Estimates, from a fitted model

For each compound: ML-estimated enthalpy of formation [eV/atom]; ML-estimated H_V [HV]; ML-estimated bulk modulus B [gigapascals]; ML-estimated Debye temperature θ_D [kelvin]
BaAg2I2O7 | -0.95, 210, 40, 197
Pr5Ga2 | -0.43, 160, 44, 179
PrV5O14 | -2.58, 561, 68, 366
Li2PrBeH7 | -0.43, 430, 44, 553
TaPb | 0.09, 290, 110, 192
K2Sb8S13 | -0.47, 80, 23, 195
Ca3SnI8 | -1.45, 74, 16, 132
SeF4 | -1.68, 110, 11, 184
Fe4Cu2Te3S12 | -0.36, 340, 51, 300
ClO | -0.15, 60, 6.7, 151
NaAl2PF12 | -3.45, 340, 28, 444
RbEuF3 | -3.60, 210, 41, 253
MnRu2C | -0.06, 900, 250, 432
Cs3In0.05Sb1.95Br9 | -1.32, 57, 13, 128
FePdCl4 | -0.92, 150, 21, 182
GdCo0.5Cu0.5O2.968 (Pnma) | -2.48, 900, 160, 398
EuBr3 | -2.03, 90, 24, 149
B4.192Sb0.03O | -0.85, 3000, 200, 1188
Ce2MnV3 | -0.08, 320, 73, 208
KAg | 0.06, 47, 14, 141
Mg3Sc2 (Fdd2) | -0.12, 190, 52, 388
Zr4O | -1.25, 537, 130, 310
K2TeBr4 | -1.28, 54, 12, 137
YFe2Br9 | -1.17, 110, 13, 137
BaB2H8 | -0.38, 180, 22, 297
Ni2N | 0.06, 533, 200, 411
RbP3 | -0.33, 230, 13, 187
Nb2PdSe6 | -0.75, 240, 47, 204
Fe3SnC | 0.01, 707, 160, 406
CaTi | 0.07, 80, 38, 271
Cs2NaPrCl6 | -2.49, 75, 20, 183
Na6Li2YbTl3 | -0.17, 90, 19, 157